Estimated by a model fitted to DFT

- Im-3m Nb(111) on Fm-3m LaMg3(111): surrogate r2SCAN+rVV10 work of separation 2.81 J/m²
- Cu(001) on top of Y2O3(110): surrogate r2SCAN+rVV10 (remark: this method failed a lab check: a work of adhesion's change between two substrates) work of separation 1.19 J/m²
- ZrTe2(0001) [P-3m1] on top of Ta3Al2C(110) [P4132]: surrogate r2SCAN+rVV10 work of separation 1.16 J/m²
- ScCl3(0001) [R-3] on top of Ba2BiSbO6(0001) [R-3]: surrogate r2SCAN+rVV10 work of separation 0.27 J/m²
- ZrN(100) [Fm-3m] on top of LaPt2(111) [Fd-3m]: surrogate r2SCAN+rVV10 work of separation 1.99 J/m²
- Na(110) [Im-3m] on top of SrSnO3(010) [Pnma]: surrogate r2SCAN+rVV10 (remark: this method failed a lab check: work of separation) work of separation 1.87 J/m²
- Fm-3m Pt(100) on I4/mmm Bi2O2Te(101): surrogate r2SCAN+rVV10 (remark: this method failed a lab check: work of separation) work of separation 2.21 J/m²
- Fm-3m Co(111) on R-3m RbPrSe2(10-11): surrogate r2SCAN+rVV10 (remark: this method failed a lab check: work of separation) work of separation 0.96 J/m²